Values estimated by a neural network for known or invented materials

crystal  symmetry  method  shear modulus [GPa]
La<sub>2</sub>Mg<sub>2</sub>ZnO<sub>9</sub>  R-3m, no. 166  ML-DFT-r2SCAN  50
C<sub>8</sub>H<sub>8</sub>Br<sub>2</sub>CdN<sub>2</sub>S<sub>2</sub>  P-1, no. 2  ML-r2SCAN+rVV10  5.9
thortveitite-type Mn<sub>2</sub>As<sub>2</sub>O<sub>7</sub>  -  ML-r2SCAN+U  42.8
La5BSe4  I4/m  ML-r2SCAN+rVV10  40.0
InSnBi2  Fm-3m  ML-r2SCAN+rVV10  10.8
Ti<sub>5</sub>ZnRu<sub>2</sub>C<sub>4</sub>O<sub>7</sub>  R3m, no. 160  ML-DFT-r2SCAN  81
LaCoSe<sub>3</sub>  C2/m, no. 12  ML-r2SCAN+rVV10  29.4
LiZn7Mg7AlO16  R3m  ML-r2SCAN+U  79
Sc2ZnSiW2N8  P212121  ML-DFT-r2SCAN  71
InTiTaO<sub>6</sub>  P-31c, no. 163  ML-r2SCAN+D4  85
Sn<sub>4</sub>GeTe<sub>5</sub>  R-3m, no. 166  ML-r2SCAN+rVV10  34.0
Ca(OH)F  Pnma, no. 62  ML-r2SCAN+rVV10  28.9